Neural-network predictions for real and hypothetical materials.

ML-r2SCAN+rVV10 run on Ta amorphous alloy (density 3.254 g/cm³) (remark: a learned potential made the glass) finished: formation energy = 0.42 eV atom⁻¹
ML-r2SCAN with HSE06's shift run on a-S0.59Te0.27As0.08Ge0.06 (remark: a learned potential made the glass; this method failed a lab check) finished: predicted band gap energy by the Tauc method = 1.16 eV
ML-r2SCAN run on amorphous SiO2/HfO2 with an oxide layer of 50% Dy and 50% U (remark: a learned potential made the glass; this method failed a lab check; the HfO2 is largely crystalline) finished: Vth shift = -0.189 V
ML-PBEsol run on Nb4CoC3 (10-10) (P6_3/mmc) finished: surface energy = 2.46 J/m2
ML-r2SCAN+rVV10 run on cubic InP(110)/cubic LaP(100) stack, coincidence cell 2 (remark: this method failed a lab check) finished: work per unit area to separate the interface into two free surfaces = 0.73 J/m2
an ML model of a dielectric-dependent hybrid with spin–orbit coupling run on LaGaO3/CaTiO3 on PbZr0.5Ge0.5O3(001) (remark: this method failed a lab check) finished: valence band step from CaTiO3 to LaGaO3 = -0.17 eV
ML-r2SCAN run on NaBiTi2O6 (I4mm) finished: ΔHf = -2.63 eV atom⁻¹
ML-r2SCAN+rVV10 run on BaZnMgP2 (Cmc2_1), Zn–Ba exchange defect, charge: 0 finished: formation energy of a close antisite pair = 3.44 eV
ML-r2SCAN run on KP5 (Pmc2_1) finished: orientation-averaged linear expansion coefficient α(300 K) = 21.6 ppm/K
ML-PBEsol+U run on VAs3O9 (P4_2/mmc) finished: high-frequency dielectric constant = 3.77
ML-r2SCAN run on CaAu5 contact to ZnO(000-1) finished: specific interfacial energy = -0.28 J/m2
ML-r2SCAN with HSE06's shift run on a-Ga0.27Zr0.28Zn0.23In0.22O1.52 (remark: a learned potential made the glass; this method failed a lab check) finished: predicted band gap energy by the Tauc method = 3.57 eV
ML-r2SCAN with HSE06 band edges run on GaY2N3 (Cm), interstitial Y (remark: further charges may be stable) finished: (0/-1) CTL above the VBM = 2.55 eV
ML-r2SCAN+rVV10 run on Ca3WO6 (P-3c1) finished: incompressibility = 125 GPa
ML-r2SCAN with HSE06's shift run on a-P0.46Y0.33Hf0.21O2.06 (remark: a learned potential made the glass; this method failed a lab check) finished: predicted band gap energy by the Tauc method = 6.39 eV
ML-r2SCAN run on CeVGe2 (10-13) (P-3m1) finished: work function = 3.61 eV
an ML model of the study of adsorption in HSE06 (starting from r2SCAN's structures) run on MgGaSbTe (11-20) (R3m) finished: CO adsorption energy (HSE06) = -0.43 eV
an ML model of a dielectric-dependent hybrid with spin–orbit coupling run on La0.5Bi0.5Sc0.5In0.5O3/Ba0.5Sr0.5Hf0.25Ti0.75O3 heterojunction, (001) orientation, at the in-plane lattice constant of BaTiO3 (remark: this method failed a lab check) finished: conduction band step from La0.5Bi0.5Sc0.5In0.5O3 to Ba0.5Sr0.5Hf0.25Ti0.75O3 = -1.27 eV
ML-r2SCAN run on La2Al3Zn4Ru3 (I4) finished: plasma energy = 3.05 eV
ML-HSE06 run on MgCO3 (R-3c), nitrogen substitutional on oxygen (remark: further charges may be stable) finished: (+1/0) CTL above the VBM = 1.01 eV
ML-r2SCAN with HSE06 band edges run on CoAl contact to SiGe(001) (remark: this method failed a lab check) finished: n-type barrier height = 0.64 eV
an ML model of a dielectric-dependent hybrid with spin–orbit coupling run on β-In0.5Al0.5GaO3/β-Lu2O3 heterojunction, (010) orientation, at the in-plane lattice constant of β-Al0.5Ga1.5O3 (remark: this method failed a lab check) finished: valence band step from β-Lu2O3 to β-Al0.5In0.5GaO3 = -0.34 eV
ML-r2SCAN+rVV10 run on a-Ga0.63Sr0.23Al0.14O1.38 (remark: a learned potential made the glass) finished: mass density (ρ) = 4.62 g/cc
ML-HSE06 run on Er2Ge2O7 (110) (C2/m), from the bulk band edges (remark: 4f levels left out) finished: E_vac − E_VBM = 8.30 eV